# Machine-learning estimates for possibly hypothetical materials (not calculations)

| formula | symmetry | functional | Fröhlich coupling constant α for holes |
|---|---|---|---|
| Li6Sn2O7 | P-1, no. 2 | ML-r2SCAN meta-GGA | 6.4 |